Approximate values: calculated results with some random noise added.

Q: What is the approximate DFT-r2SCAN work of adhesion Wad for rigid separation for the Pt3Ru/amorphous SiO2 interface (remark: a learned potential made the glass)? A: about 0.41 J/m^2.
With approximate DFT-r2SCAN, the work of adhesion Wad for rigid separation for the largely disordered HfPb/amorphous Al2O3 interface, with 7 O/nm² at the interface (remark: a learned potential made the glass) is 3.01 J/m^2.
The approximate DFT-r2SCAN functional places the work of adhesion Wad for rigid separation for the Al3In/amorphous SiO2 interface (remark: a learned potential made the glass) at about 0.6 J/m^2.
Entry for the AlRe/amorphous SiO2 interface (remark: a learned potential made the glass): approximate DFT-r2SCAN work of adhesion Wad for rigid separation = about 1.0 J/m^2.
Entry for Ga on amorphous Al2O3 (remark: a learned potential made the glass): approximate DFT-r2SCAN work of adhesion Wad for rigid separation = 0.72 J/m^2.
Density functional theory with approximate r²SCAN+rVV10 puts the work of adhesion W_adh for rigid separation for 1L SnSe on an Au (110) electrode at 1.4 J/m^2.
For reference, the approximate r²SCAN+rVV10 work of adhesion W_adh for rigid separation for 1L α-In2Se3 (tetrahedral In down) on a Cu (100) electrode is about 0.89 J/m^2.
At the approximate DFT-r2SCAN level, the work of adhesion Wad for rigid separation for Ni3Mn on amorphous Al2O3 (remark: a learned potential made the glass) is about 1.23 J/m^2.
We consider 1L SnO on a RuAl (110) electrode (remark: the sheet didn't stay whole), for which the approximate r²SCAN+rVV10 work of adhesion W_adh for rigid separation is 2.11 J/m^2.
Method: approximate DFT-r2SCAN; property: work of adhesion Wad for rigid separation; structure: the crystalline Mo3VC4/amorphous ZrO2 interface, with 2 O/nm² at the interface (remark: a learned potential made the glass); value: about 2.90 J/m^2.
We report the approximate DFT-r2SCAN work of adhesion Wad for rigid separation for the crystalline W3Ru/amorphous ZrO2 interface, with 4.5 O/nm² at the interface (remark: a learned potential made the glass) as about 3.44 J/m^2.
With exchange and correlation described by approximate DFT-r2SCAN, the work of adhesion Wad for rigid separation for the largely disordered BaIr/amorphous Al2O3 interface, with 2 O/nm² at the interface (remark: a learned potential made the glass) is 2.63 J/m^2.
